Crystal	Space group	Functional	CBM effective mass [m₀]
tetragonal GaMgMnO4	P4_122	ML-r2SCAN+U	3.5